compound, space group, theory, result
AuRh4Al5, P4/mmm, ML-r2SCAN, incompressibility 195 GPa
Li12Cd2Si6HgS21, P1, ML-HSE06, high-frequency dielectric constant ε∞ 4.24